Estimates, from a fitted model

# ML-estimated band-gap energy [eV]; ML-estimated volume per atom [Å³/atom]; ML-estimated static dielectric constant; ML-estimated shear modulus [GPa]
BaHgGeSe3.96S0.04 = 2.46 29.5 12.2 15.3
Ba₂As₀.₃₁Bi₁.₆₉Se₅ = 0.96 30.8 53 21.0
Sr3Al2P4 = 1.98 24.9 14.1 32.6
gadolinium scandium selenide (Gd₁.₂₁Sc₀.₇₉Se₃) = 1.16 24.4 22.3 33.1
calcium magnesium beryllium nitride (CaMgBeN₂) = 3.40 12.09 15.0 68
Ba₂InO₆P (Fm3̄m, No. 225) = 3.91 12.96 17.0 84
Na2SrSn0.97Si0.03S4 = 3.22 24.3 11.3 16.0
AgK₂PdSe₆V = 1.05 26.4 11.2 9.1
Sn0.9978Ca0.0022S = 1.11 24.4 29.3 22.3
Ga₂S₂Se₂Sr = 3.34 25.1 9.6 22.8
calcium cerium nitride (CaCeN₂) = 1.95 15.69 25.4 66
Cs₀.₅Rb₁.₅ZnGeS₂Se₂ (Pmn2₁, No. 31) = 2.78 29.4 7.8 11.3
LaSI = 3.53 32.1 12.6 18.2
RbMnV₀.₀₆P₀.₉₄O₄ = 3.61 15.00 7.6 27.9
F₂O₉Sn₂Ti₄ = 2.46 12.32 67 54
Dy₆K₆Sb₂Se₁₇ = 1.70 29.4 14.3 16.2
sodium aluminum gallium oxide (Na₅Al₀.₀₃Ga₀.₉₇O₄) = 3.61 14.08 8.1 25.4
As₂BO₆Tl = 3.89 14.98 9.7 17.4
P-3m1 SnS1.13Se0.87 = 1.67 24.1 15.1 20.2
BiSCl₀.₉₅I₀.₀₅ = 1.86 25.7 44.5 14.7
Ag₂Ce₂OS₃ = 1.77 20.2 21.4 32.0
KZn₄B₂.₃₇Al₀.₆₃O₉ = 2.65 12.69 6.8 33.0
Sr2BeP2 = 1.67 23.7 14.9 33.0
rubidium nickel sulfide (RbNiS₃) = 1.22 23.5 8.7 12.6
Ba6Zn3P8S23 = 3.80 24.9 8.9 15.7
MnO₁₁Rb₂Te₃ = 2.04 14.50 10.8 44.8
I41/amd LaNb2GaO8 = 3.95 13.03 23.3 47.1
BiLiSe4Sn = 0.86 26.0 54 16.8
Fe0.03Pb0.97Cl2 = 3.72 26.6 29.0 10.6
Sr2Sb1.95Nb0.05O7 = 4.33 13.39 14.7 80
Ba₃P₄Se₁₆Y₂ = 2.22 28.1 11.3 14.4
calcium praseodymium sulfide (CaPr₂S₄) (I4̄3d, No. 220) = 2.63 22.8 20.0 34.4